A fitted model's guesses for real and hypothetical materials (not simulated directly)

Task: estimate the ML-r²SCAN+rVV10 result for HgClBr (Cmc21, #36).
Answer: hole mass 2.09 m_e

Task: estimate the ML-r²SCAN+rVV10 result for Bi3AsSe3 (P-1, #2).
Answer: hole mass 0.41 m_e

Q: What does ML-r²SCAN give for Ti3Au2BaO10 (Cmcm, #63)?
A: The hole mass is 2.75 m_e.

Q: What does ML-r²SCAN give for HgLi2AsF8 (Cmmm, #65)?
A: The hole mass is 4.6 m_e.

Task: estimate the ML-r²SCAN result for TiSrF6 (Fm-3m, #225).
Answer: hole mass 9.1 m_e

Task: estimate the ML-r²SCAN+U result for IrNiBa2O6 (Fm-3m, #225).
Answer: hole mass 3.6 m_e

Task: estimate the ML-r²SCAN+rVV10 result for TlAlCl6 (R-3m).
Answer: hole mass 2.65 m_e

Task: estimate the ML-r²SCAN result for NaCd2AlS4 (I-42m).
Answer: hole mass 1.27 m_e

Q: What does ML-r²SCAN give for SiSbO5H (P-1, #2)?
A: The hole mass is 3.4 m_e.

Q: What does ML-r²SCAN give for Ga4SnO7 (Pmn21)?
A: The hole mass is 3.4 m_e.

Q: What does ML-r²SCAN give for SnAl4K2Te8 (P4, #75)?
A: The hole mass is 1.37 m_e.

Task: estimate the ML-r²SCAN+rVV10 result for Er3CsSe5 (Pnma, #62).
Answer: hole mass 0.88 m_e